{"formula": "silicon aluminum oxynitride glass (Al/(Si+Al) = 0.17, N/(N+O) = 0.55)", "xc": "ML-r2SCAN+rVV10", "remark": "a learned potential made the glass", "material density [g/cm^3]": 2.85}
{"formula": "Se₀.₅₄Te₀.₃₆As₀.₁ glass", "xc": "ML-r2SCAN+rVV10", "remark": "a learned potential made the glass", "material density [g/cm^3]": 4.95}
{"formula": "amorphous Ta91Ni9 oxide", "xc": "ML-r2SCAN+rVV10", "remark": "a learned potential made the glass", "material density [g/cm^3]": 7.47}
{"formula": "Te₀.₇₄S₀.₁₉Zn₀.₀₇ glass", "xc": "ML-r2SCAN+rVV10", "remark": "a learned potential made the glass", "material density [g/cm^3]": 5.24}